Surrogate-model predictions

ML-estimated r²SCAN+rVV10 predicts that VB(111) on a V3Ge(111) substrate has a work of separation of 4.63 J/m².

ML-estimated r²SCAN+rVV10 predicts that Fm-3m HoTe(100) on Fm-3m YB12(100) has a work of separation of 1.74 J/m².

ML-estimated r²SCAN+rVV10 predicts that Nb5Se4(110) on an Ag2BaGeS4(001) substrate (remark: this method failed a lab check: work of separation) has a work of separation of 0.64 J/m².

ML-estimated r²SCAN+rVV10 gives Pmmn Cu3Sn(001) on Fm-3m Co2FeAl(100) a work of separation of 3.28 J/m².